Estimates for ideal, clean interfaces

compound; method; remark; W_sep [J m-2]
R-3m MgAl2Se4(0001) on F-43m AlAs(111)A; ML-r²SCAN+rVV10; -; 0.37
Hf2Si(101)/Rh(111) interface; ML-r²SCAN+rVV10; -; 4.99
AgScO2(0001)/KMgH3(110) interface; ML-r²SCAN+rVV10; -; 1.76
V(110) on TaN(001) (rock salt structure); ML-r²SCAN+rVV10; this method has passed no lab check, and failed one on pairs that react; 3.94